Estimates, from a fitted model

For each compound: ML-estimated Debye temperature θ_D [kelvin]; ML-estimated Young's modulus [GPa]; ML-estimated heat of formation [eV/atom]; ML-estimated bulk modulus [GPa]; ML-estimated coefficient of thermal conductivity [W m⁻¹ K⁻¹]
YGa₂Ru₃, 329, 192, -0.42, 166, 15.4
Ca₂Cu₆As₅, 243, 78, -0.43, 73, 27.3
SmO₁₃, 242, 27.5, -0.49, 19.5, 1.31
Er₃Ga₈Ag₃, 293, 123, -0.47, 89, 18.4
ZrRh₂F, 298, 171, -1.6, 177, 21.3
BiCo, 244, 144, 0.10, 107, 15.9
CaMgZn, 307, 52, -0.20, 37.1, 45.0
YCdGe₂Bi₃O₁₁, 323, 101, -1.9, 86, 1.10
Tm3Si5Rh5, 368, 225, -1.1, 167, 21.8
Mo₄Re₂Se₁.₂Te₆.₈, 175, 60, -0.30, 44.8, 3.65
CuRh2Se3.88Te0.12, 195, 63, -0.44, 96, 1.88
Y₂Pt₀.₂₅P₀.₇₅, 286, 111, -1.2, 78, 2.47
Ta₂Pd₆Ru₁₂O₅, 342, 256, -0.52, 268, 15.5
Zr3GeC2, 560, 282, -1.0, 177, 27.0
Ni₀.₉₅Pd₀.₀₅, 445, 211, -0.02, 186, 148
ScPd₀.₉₂Au₀.₀₈, 292, 113, -0.9, 120, 44.9
TaVSi (Ima2, no. 46), 452, 316, -0.59, 211, 17.6
Ag0.8Rb0.2BiSe1.2S0.4Te0.4, 164, 40.8, -0.35, 39.5, 0.287
AsLiNbO₅, 429, 107, -2.3, 65, 2.13
Ce₃HfSb₃, 204, 89, -1.1, 69, 1.25
Yb0.52Fe1.48P, 394, 198, -0.8, 155, 5.8
LaCu₃Os₄O₁₂, 418, 193, -1.3, 231, 5.1
Al12Ce3Ni4, 423, 159, -0.59, 98, 19.7
Bi₇Mo₃, 158, 67, 0.13, 63, 2.85
LiZn₀.₂₂Ga₀.₇₈, 379, 80, -0.30, 46.3, 40.5
As2Ba2Ni3O2, 259, 95, -1.3, 76, 6.8
GaCoRuGe, 422, 236, -0.33, 203, 10.3
Yb₇Ni₄InSi₁₂, 343, 142, -0.71, 110, 8.3
EuCd2N2 (P-3m1), 312, 133, -0.43, 100, 6.5
Ca₀.₀₁₇Eu₀.₈₃₃Rh₄As₁₂ (Im3̄, no. 204), 321, 157, -0.51, 124, 3.81
Mo0.72Re0.28, 403, 339, 0.00, 301, 25.3
Sr₅MnPb₃, 169, 46.0, -0.51, 34.0, 0.87